Estimates, from a fitted model

Columns: ML-estimated atomic volume Ω [Å³/atom]; ML-estimated Debye temperature [kelvin]; ML-estimated thermal conductivity [W/(cm K)]; ML-estimated hardness [GPa]; ML-estimated bulk modulus [GPa]
LaGe2Rh2 = 18.4 314 0.181 5.6 110
Zr3DyK2Cl17 = 29 180 0.0078 1.18 13
LuAlAu2 [Fm-3m] = 18.3 169 0.242 3.30 120
Mn3Pt4Ge = 14.8 252 0.158 3.86 170
CeFeMo3O12 = 15.0 348 0.0212 4.85 78
Bi12Cr4Er = 27 146 0.052 1.49 55
CuSrGe = 23 264 0.205 3.53 57
Sn13Ni4Ce3 = 23 236 0.167 3.01 79
CrRh6F3S14 = 16.7 315 0.0328 5.1 90
HoNaRb2F6 = 17.2 288 0.0156 1.38 39
Yb3In3Si2Cu = 22 229 0.147 3.73 69
PbGaLa = 27 253 0.0170 2.30 62
AlTeBr = 33 145 0.0184 0.91 14
V3NdO7 [Pmmn] = 12.4 416 0.0310 7.5 80
CeTi3 = 21 263 0.074 2.22 74
SiB5H11NO = 9.8 327 0.0227 1.94 13